formula, theory, n-type Schottky barrier [eV]
TiN(001)/GaPO4(01−12) stack, ML-r2SCAN+rVV10 with HSE06 band edges, 1.82
K(110)/bixbyite-structured In2O3(110) stack, ML-r2SCAN+rVV10 with HSE06 band edges, -0.56
Re(0001)/TiO2-terminated SrTiO3(001) stack, ML-r2SCAN+rVV10 with HSE06 band edges, 0.29
TiN(001)/YF3(010) stack, ML-r2SCAN+rVV10 with HSE06 band edges, 2.26
Rh(111)/MgSiN2(100) stack, ML-r2SCAN+rVV10 with HSE06 band edges, 3.46
In(101) on Sc2Si2O7(110) (thortveitite structure), ML-r2SCAN+rVV10 with HSE06 band edges, 1.63
Ni(111) on TiO2-ended BaTiO3(001) (cubic perovskite structure), ML-r2SCAN+rVV10 with HSE06 band edges, 0.14
Zn(0001)/SrF2(110) stack, ML-r2SCAN+rVV10 with HSE06 band edges, 3.69
Pt(111)/LiNbO3(11−20) stack, ML-r2SCAN+rVV10 with HSE06 band edges, 1.52
Cu(111)/LiYF4(112) stack, ML-r2SCAN+rVV10 with HSE06 band edges, 4.26
CuPd(110)/MgTiO3(0001) stack, ML-r2SCAN+rVV10 with HSE06 band edges, 2.39
CuAu(101) on La2SiO5(100) (X1 oxyorthosilicate structure), ML-r2SCAN+rVV10 with HSE06 band edges, 3.19